Machine-learning estimates for possibly hypothetical materials (not simulated directly)

| Compound | Method | Remark | Formation energy per atom (ΔE$_{f}$) [eV atom⁻¹] |
|---|---|---|---|
| amorphous Se$_{0.56}$S$_{0.28}$Sb$_{0.16}$ | ML-r2SCAN+D3 | a learned potential made the glass | 0.0 |
| amorphous Al49Sb39Ti12 oxide | ML-DFT (r2SCAN) | a learned potential made the glass | -2.6 |